Surrogate-model predictions

ML-r2SCAN+rVV10 run on Cmcm TiSi2(001)/Pm-3m TbMg(100) stack finished: work of separation = 2.67 J/m²
ML-r2SCAN+rVV10 run on I4_1/amd TaBO4(110)/I4/mmm SrO2(001) stack finished: work of separation = 0.42 J/m²
ML-r2SCAN+rVV10 run on P-43m Cu3VS4(100)/Fm-3m YN(100) stack finished: work of separation = 1.24 J/m²
ML-r2SCAN+rVV10 run on P6/mmm TaB2(10-11)/Fm-3m NbN(100) stack finished: work of separation = 2.38 J/m²